Estimated by a model fitted to DFT

| Crystal | Method | Remark | Work of separation [J m⁻²] |
|---|---|---|---|
| I4/mmm TiH2(101) on I-4 Zr3Te(100) | ML-predicted r²SCAN+rVV10 | - | 2 |
| In(101)/LiTaO₃(11−20) interface | ML-predicted r²SCAN+rVV10 | this method failed a lab check: a work of adhesion's change between two substrates | 0.58 |
| Al(100) [Fm-3m]/ScTe(10-13) [P6₃/mmc] | ML-predicted r²SCAN+rVV10 | - | 1.71 |
| NbB(111) [Cmcm]/Hf(0001) [P6₃/mmc] | ML-predicted r²SCAN+rVV10 | - | 4.8 |
| W₂C(010) [Pbcn]/LuMg(110) [Pm-3m] | ML-predicted r²SCAN+rVV10 | - | 4.01 |
| Tl(0001)/BeAl₂O₄(101) interface | ML-predicted r²SCAN+rVV10 | this method failed a lab check: a work of adhesion's change between two substrates | 0.64 |
| Zr₃Al₃C₅(0001) [P6₃/mmc]/Co₂FeAl(111) [Fm-3m] | ML-predicted r²SCAN+rVV10 | - | 3.19 |
| Mo₂GaC(10-10) [P6₃/mmc]/AgInTe₂(110) [I-42d] | ML-predicted r²SCAN+rVV10 | this method failed a lab check: work of separation | 1.02 |
| IrGe(101) [Pnma]/PtSb(10-10) [P6₃/mmc] | ML-predicted r²SCAN+rVV10 | - | 1.95 |
| P42/nmc ZrO2(001) on Pnma Ca2Sn(001) | ML-predicted r²SCAN+rVV10 | - | 1.29 |
| La(001)/YB₂(10−11) interface | ML-predicted r²SCAN+rVV10 | this method has passed no lab check, and failed one on pairs that react | 2.1 |
| SrZrO₃(100) [Pm-3m]/Rb₂Te(110) [Fm-3m] | ML-predicted r²SCAN+rVV10 | - | 0.74 |
| P6422 TaSi2(10-10) on I-42d CdSnP2(110) | ML-predicted r²SCAN+rVV10 | this method failed a lab check: work of separation | 1.96 |
| Na(100) [Im-3m]/Pb(111) [Fm-3m] | ML-predicted r²SCAN+rVV10 | - | 0.72 |
| TiB(101) [Pnma]/Ba₂ZrO₄(001) [I4/mmm] | ML-predicted r²SCAN+rVV10 | this method failed a lab check: work of separation | 1.52 |
| Zr₂Ni(211) [I4/mcm]/KSmS₂(0001) [R-3m] | ML-predicted r²SCAN+rVV10 | this method failed a lab check: work of separation | 0.4 |